These calculated values have been blurred a little, so none is exact.

The approximate r2SCAN result for the binding energy (positive if they attract) (C_O(-2) + N_O(-1) → C_O–N_O(-3)) of nitrogen incorporated on the oxygen sublattice neighboring carbon incorporated on the oxygen sublattice (N_O–C_O) in monoclinic ZrO₂ (P2₁/c) (remark: a level of C_O–N_O may be missing) is about -0.48 eV.
The approximate r2SCAN result for the binding energy (positive if they attract) (Ga_Si(-1) + Fe_i(+1) → Ga_Si–Fe_i(0)) of an iron interstitial defect neighboring a substitutional gallium impurity (Feᵢ–Ga_Si) in Si is about 0.57 eV.
For nitrogen incorporated on the oxygen sublattice neighboring hafnium incorporated on the yttrium sublattice (N_O–Hf_Y) in bixbyite Y₂O₃ (remark: Hf_Y–N_O(+5) may not be converged), approximate r2SCAN gives the binding energy (positive if they attract) (Hf_Y(+1) + N_O(+4) → Hf_Y–N_O(+5)) as about -0.9 eV.
Modelling a lithium interstitial defect neighboring strontium incorporated on the hafnium sublattice (Liᵢ–Sr_Hf) in monoclinic HfO₂ with approximate PBE0, one finds that the binding energy (positive if they attract) (Sr_Hf(-2) + Li_i(+1) → Sr_Hf–Li_i(-1)) is about 0.30 eV.
As for a nitrogen-on-oxygen antisite neighboring aluminum incorporated on the silicon sublattice (N_O–Al_Si) in Si₂N₂O (Cmc2₁), the binding energy (positive if they attract) (Al_Si(0) + N_O(0) → Al_Si–N_O(0)) with approximate HSE06 comes out at 0.40 eV.
The table lists the approximate r2SCAN binding energy (positive if they attract) (N_P(0) + N_P(0) → N_P–N_P(0)) for nitrogen incorporated on the phosphorus sublattice neighboring nitrogen incorporated on the phosphorus sublattice (N_P–N_P) in InP as 0.3 eV.
Density functional theory with approximate HSE06 puts the binding energy (positive if they attract) (Fermi level at the valence band's top) for a missing arsenic atom neighboring selenium incorporated on the arsenic sublattice (v_As–Se_As) in GaAs (remark: Se_As–v_As can rearrange into a lower defect; v_As can rearrange into a lower defect) at about -0.45 eV.
Our approximate HSE06 estimate of the binding energy (positive if they attract) (S_C(+2) + Ti_Si(0) → S_C–Ti_Si(+2)) for titanium incorporated on the silicon sublattice neighboring sulfur incorporated on the carbon sublattice (Ti_Si–S_C) in 4H-SiC (P6₃mc) is 0.83 eV.
